- Ba2Ca3La6Po12O [P4/mmm]: ML-r²SCAN+rVV10 stiffness coefficient c12 29 GPa
- CaS3 [P-421m]: ML-r²SCAN+rVV10 and r²SCAN stiffness coefficient c12 33 GPa
- YTaIr2Si2 [Pmma]: ML-r2SCAN stiffness coefficient c12 144 GPa
- Ba2LaSc2As4 [C2/m]: ML-r²SCAN+rVV10 stiffness coefficient c12 28 GPa
- Ta4TlC2S [P-6m2]: ML-r2SCAN stiffness coefficient c12 104 GPa
- Ga9H14N4S [Pnma]: ML-r²SCAN+rVV10 stiffness coefficient c12 19 GPa
- SbAsW2Cl2O6 [P2/c]: ML-r²SCAN+rVV10 stiffness coefficient c12 30 GPa
- NiCo2Zn [Cmmm]: ML-r2SCAN stiffness coefficient c12 158 GPa
- La5TeS4 [Immm]: ML-r²SCAN+rVV10 stiffness coefficient c12 28 GPa
- BaNi5Sb2 [Immm]: ML-r²SCAN+rVV10 stiffness coefficient c12 59 GPa
- Ba7AcTi5FeO20 [C2/m]: ML-r²SCAN+U stiffness coefficient c12 80 GPa
- RhTi2Te4 [C2/m]: ML-r2SCAN stiffness coefficient c12 42 GPa